Estimates, from a fitted model

Columns: ML-estimated melting point [K]; ML-estimated volume per atom [Å³/atom]; ML-estimated room-temperature thermal conductivity [W/(m K)]
Pd2Yb (#227) 1700 17.8 20
Na8ZrO6 1500 13.7 3.7
Na3GdHg3I6Br6 600 36 0.30
I4Ir 710 35 1.3
Bi2Hf3SSe 1700 24 3.3
Na3PrCl6 840 26 0.9
Zr2CuBiSe6 1300 24 1.0
Pb0.8Sn0.1Se0.9Te0.2 1000 29 0.55
SrFe4 1400 16.7 12